These calculated values have been blurred a little, so none is exact.

Entry for a Sn–Sn defect pair (SnGa–SnIn) in InGaZnO4 (IGZO) (P2/m, #10, ordered alloy): approximate HSE06 hybrid DFT binding energy (positive if they attract) (between neutral defects) = about -0.47 eV.
The table lists the approximate HSE06 hybrid DFT binding energy (positive if they attract) (between neutral defects) for a Ge–N defect pair (GeSi–NO) in quartz (silicon dioxide) (P3221, #154) as about 0.4 eV.
The approximate HSE06 hybrid DFT functional places the binding energy (positive if they attract) (between neutral defects) for a Sb–O defect pair (Sb_Ge–O_i) in diamond-cubic germanium at 0.02 eV.
The value we adopt for the approximate HSE06 hybrid DFT binding energy (positive if they attract) (between neutral defects) of a Ge–Mg defect pair (GeGa–MgGa) in monoclinic gallia is 3.46 eV.
With exchange and correlation described by approximate HSE06 hybrid DFT, the binding energy (positive if they attract) (between neutral defects) for a vacancy–vacancy defect pair (VO–VSn) in rutile stannic oxide (P42/mnm, #136) (remark: v_O–v_Sn can rearrange into a lower defect; v_Sn(0) can rearrange into a lower defect; the host may rearrange around v_Sn(0); v_Sn can rearrange into a lower defect) is 4.5 eV.
According to approximate HSE06 hybrid DFT, the binding energy (positive if they attract) (between neutral defects) for a Se–H defect pair (Se_As–H_i) in zinc-blende gallium(III) arsenide equals about 1.59 eV.
Note on Sc on Mg's site next to a vacancy of O in MgO (Fm-3m): binding energy (positive if they attract) (between neutral defects) with approximate HSE06 hybrid DFT is about 0.88 eV.
The approximate HSE06 hybrid DFT number for the binding energy (positive if they attract) (between neutral defects) of a P–Si defect pair (PGe–SiGe) in alpha-quartz germanium oxide is about -0.27 eV.
Question: For a Ga–P defect pair (GaSi–PSi) in zinc-blende SiGe (ordered alloy) (remark: Ga_Si–P_Si(0) can rearrange into a lower defect; P_Si(+1) can rearrange into a lower defect), what is the binding energy (positive if they attract) (between neutral defects) in approximate HSE06 hybrid DFT? Answer: 1.64 eV.
Within the approximate HSE06 hybrid DFT approximation, the binding energy (positive if they attract) (between neutral defects) for P on In's site next to Si on In's site in zinc-blende InP (F-43m) takes the value about 0.90 eV.
The approximate HSE06 hybrid DFT number for the binding energy (positive if they attract) (between neutral defects) of a C–Y defect pair (CO–YAl) in alpha-aluminium oxide is about 0.08 eV.
Going by approximate HSE06 hybrid DFT, the binding energy (positive if they attract) (between neutral defects) for an Al–C defect pair (AlSi–CSi) in 4H-silicon carbide should be about 0.23 eV.
Q: What is the approximate HSE06 hybrid DFT binding energy (positive if they attract) (between neutral defects) for Ga on Mg's site next to Sc on Mg's site in MgO (Fm-3m)? A: 1.83 eV.
Note that the approximate HSE06 hybrid DFT binding energy (positive if they attract) (between neutral defects) for an Al–Ta defect pair (AlHf–TaHf) in HfZrO4 (HZO) (Pc, #7, ordered alloy) is about 3.91 eV.
For an O–H defect pair (O_C–H_i) in zinc-blende silicon carbide, the approximate HSE06 hybrid DFT binding energy (positive if they attract) (between neutral defects) is 1.98 eV.
If you need the binding energy (positive if they attract) (between neutral defects) for Mg on Hf's site next to Y on Hf's site in HfZrO4 (Pc, an ordered alloy) (remark: Mg_Hf–Y_Hf can rearrange into a lower defect; the host may rearrange around Mg_Hf(0)), approximate HSE06 hybrid DFT gives 1.39 eV.
Based on approximate HSE06 hybrid DFT, the binding energy (positive if they attract) (between neutral defects) for a Bi–vacancy defect pair (BiSi–VSi) in c-silicon is estimated at 1.83 eV.
